Machine-learning estimates (not calculations)

We ran ML-r2SCAN+rVV10 on orthorhombic TiGe2 (010) on a tetragonal NbIr (101) substrate and found that its contact potential Vc is 0.21 eV. We ran ML-r²SCAN on a (101)-oriented surface of tetragonal HAuF4 (space group #140) and found that its predicted energy gap at the surface is 1.80 eV. When cubic GaSb (100) on a tetragonal SrAu2O4 (110) substrate is calculated with ML-r2SCAN+rVV10, the interface dipole barrier is -0.60 eV. We ran ML-r²SCAN on rhombohedral CuBiSiO4 (space group #161) and found that its volume is 14.0 A^3/atom. When Zn2MnInO5 (space group P21) is calculated with ML-r2SCAN+U, the vibrational contribution to the free energy at 100 K is 59.7 meV atom⁻¹. We ran ML-r2SCAN+rVV10 on LiAl3As2Te2 (space group P-4m2) and found that its minimum lattice thermal conductivity κ_min is 0.617 W m⁻¹ K⁻¹. We ran ML-r2SCAN+rVV10 shifted to the HSE06 gap on orthorhombic C4H5N2SCl (space group #63) and found that its 589 nm refractive index is 2.02. We ran ML-r²SCAN on tetragonal RhCuAgZn (space group #123) (remark: probably metallic, and in good metals electrons carry most of the heat) and found that its minimum lattice thermal conductivity κ_min is 0.90 W m⁻¹ K⁻¹.